Rough figures, taken from calculations and perturbed at random

4H-carborundum, fluorine–arsenic defect pair (F(C)–As(Si)) | approximate HSE06 hybrid DFT (remark: at or just beyond a band edge in HSE06) | (-1/0) charge transition level above the VBM: 3.3 eV
baddeleyite (zirconium oxide), silicon–hafnium defect pair (Si(Zr)–Hf(Zr)) | approximate HSE06 hybrid DFT | association energy for Hf(Zr)^0 + Si(Zr)^-1 -> (Hf(Zr)-Si(Zr))^-1 (positive means attraction): -0.14 eV